Approximate values from a learned model (not calculations)

Crystal & Theory & Remark & Conduction band offset (Al$_{0.3125}$Ga$_{0.6875}$N relative to In$_{0.125}$Al$_{0.875}$N) [eV] \\
\hline
In0.125Al0.875N/Al0.3125Ga0.6875N on Al0.5625Ga0.4375N(0001) & ML-HSE06 + SOC & this method failed a lab check & -0.24 \\